Estimates only: a machine-learned model predicted what each named method would give, and no value below is a calculation or measurement. Some random noise has been added.

The relaxed separation energy per unit area obtained with ML-estimated r2SCAN for Sb(0001) deposited over F at a coverage of 1 ML on ZnO(10-10) (wurtzite structure) (remark: not checked against measurements) is 0.52 J/m².
What does ML-estimated r2SCAN+rVV10 give for the work of separation of the interface between Ir(111) and tetragonal zirconia-type HfO2(101) containing 11.1 Cl atoms per square nanometre (remark: this method failed a lab check: a work of adhesion's change between two substrates)? 0.9 J/m².
The ML-estimated r2SCAN+rVV10 relaxed work of separation (cost per unit area of detaching the film, with the impurity on the more favourable face) for an interface holding 10.6 B atoms per square nanometre between Cu3Au(111) and rock salt-type SrO(001) (remark: this method failed a lab check: a work of adhesion's change between two substrates) is about 1.9 J/m2.
The ML-estimated r2SCAN+rVV10 result for the relaxed separation work (lower of the values for leaving the impurity on the film or on the substrate) of the Zr(0001)-on-FeB-type TiSi(110) interface carrying F at 1/3 monolayer coverage (remark: this method has passed no lab check, and failed one on pairs that react) is 2.56 J/m².
In the ML-estimated r2SCAN description of WO3(010) (monoclinic tungsten trioxide structure) covered first with F at 3/4 monolayer coverage and then with Ni(111) (remark: not checked against measurements), the interfacial work of separation is about 0.2 J/m².
With ML-estimated r2SCAN, the film-substrate work of separation (including relaxation, with the impurity remaining on the surface where it is more stable) for an interface holding 1.3e15 atoms/cm² of H between Cu(111) and BaO-ended cubic perovskite-type BaZrO3(001) (remark: not checked against measurements) is 0.76 J/m².
Density functional theory with ML-estimated r2SCAN puts the impurity-modified work of separation for a film of Ag(111) on B-ended aluminium diboride-type TiB2(0001) with 3/4 ML of B at the interface (remark: not checked against measurements) at 1.5 J/m².
With ML-estimated r2SCAN+rVV10, the work of separation after relaxation for a layer of Sr(001) on a substrate of litharge-type SnO(001) with a sheet density of 2.6e14 S atoms per cm² sandwiched between them (remark: this method failed a lab check: a work of adhesion's change between two substrates) is 0.34 J/m².
